Formula & Symmetry & Functional & Intrinsic resistivity at 300 K [μΩ·cm] \\
\hline
LaScGe & I4/mmm & ML-r²SCAN & 97 \\
TiNiAs2 & Pnma & ML-r²SCAN & 44.0 \\
Lu2La3In5 & Cmc21 & ML-r²SCAN & 125 \\
Sn$_{4}$Ir$_{3}$ & C2/m, #12 & ML-r²SCAN & 31.0 \\
PtHo & Cmcm, #63 & ML-PBEsol & 13.5 \\
Zn$_{2}$LaGe$_{2}$ & I4/mmm, #139 & ML-r²SCAN & 28.5 \\
Sb$_{2}$AsSe & Cm, #8 & ML-r²SCAN & 42.7 \\
Au$_{2}$NiInAl$_{2}$Nb$_{2}$ & P4/mmm, #123 & ML-PBEsol + SOC & 24.6 \\